Machine-learned estimates follow: all values approximate what the named method would give, and none is a calculation or measurement. Some random noise has been added.

[ML-estimated HSE06] The pair binding strength (energy by which the neutral pair lies below its separate neutral constituents) for an extra Pt atom between lattice sites and a single Si atom replacing F side by side in CaF2 is 6.73 eV.
The impurity-modified work of separation for a film of Sn(100) on Li2O(111) (antifluorite structure) with P at an areal density of 5.1 nm^-2 at the interface (remark: this method failed a lab check: a work of adhesion's change between two substrates), according to ML-estimated r2SCAN+rVV10, is 0.5 J/m².
[ML-estimated HSE06] The binding energy (separated minus paired, all defects neutral) for the N-on-O substitution and Hf occupying one Al site in adjacent positions in the LaAlO3 lattice is 4.1 eV.
Evaluating the work of separation (relaxed separated slabs minus the joined interface, per unit area, with the impurity on its preferred side) for the Co(0001)/ZrO2(001) (baddeleyite structure) boundary decorated with 7.5 O atoms per square nanometre (remark: not checked against measurements) with ML-estimated r2SCAN gives 1.0 J/m².
Entry for substitutional Sb located at the Ge(111)/CoSi (FeSi type) boundary (remark: an idealized interface): ML-estimated r2SCAN interface segregation energy (lowest-energy interface site minus semiconductor bulk site) = -1.4 eV.
If ML-estimated r2SCAN+rVV10 is used for Ag(111)/tugarinovite-type MoO2(010) with an amount of Mg equivalent to 1/4 ML between film and substrate (remark: this method has passed no lab check, and failed one on pairs that react), the resulting relaxed interfacial work of separation is 1.6 J/m².
Using ML-estimated HSE06, we find that the pair dissociation energy (energy needed to split the neutral pair into isolated neutral defects) for an extra Ti atom between lattice sites adjacent to one O atom in place of a host Si atom in silicon is 2.5 eV.
At the ML-estimated r2SCAN level, the best-site segregation energy for substitutional Sn on the Si site in the interfacial region of ScIr/Si(110) (remark: an idealized interface) is -0.3 eV.
At the ML-estimated r2SCAN+rVV10 level, the relaxed separation work for an overlayer of CuPd(110) on Mo2N(001) (anti-anatase structure) with 4.2 atoms of S per square nanometre at the buried interface (remark: this method has passed no lab check, and failed one on pairs that react) is about 1.9 J/m².
For the dopant segregation energy of As on the Ge sublattice sitting between the IrGe film and the Ge(110) surface (remark: an idealized interface), ML-estimated r2SCAN yields -1.7 eV.
ML-estimated r2SCAN | the Mo(110)/Pd2Si(10-11) (Fe2P structure) boundary decorated with 4.7e14 H atoms per square centimetre (remark: not checked against measurements) | relaxed separation work (lower of the values for leaving the impurity on the film or on the substrate) | about 2.4 J/m2
In ML-estimated r2SCAN+rVV10, the relaxed separation work (lower of the values for leaving the impurity on the film or on the substrate) associated with the TiN(001)/W5Si3-type Mo5Si3(101) interface after the addition of 13.5 atoms/nm² of Cl (remark: this method has passed no lab check, and failed one on pairs that react) is 2.5 J/m2.
The ML-estimated HSE06 prediction for the interstitial trapping energy of interstitial vanadium attached to a vacancy whose nearest neighbours include three Bi in germanium (remark: all defects neutral) is 1.6 eV.
With exchange and correlation described by ML-estimated r2SCAN+rVV10, the relaxed film-substrate work of separation for the TiAl(101)/polar orthorhombic hafnia-type HfO2(210) stack with 7.0e14 atoms/cm² of Mg between the layers (remark: this method failed a lab check: a work of adhesion's change between two substrates) is 1.5 J/m2.
ML-estimated HSE06 | the first-neighbour pair formed by the F interstitial and N on the O sublattice in GeO2 (P42/mnm) | neutral-pair binding energy (positive when the pair is more stable than its separate neutral parts) | 2.8 eV
If ML-estimated HSE06 is used for the dopant-decorated vacancy As3V in Ge (remark: all defects neutral), the resulting total cluster binding energy is 4.5 eV.
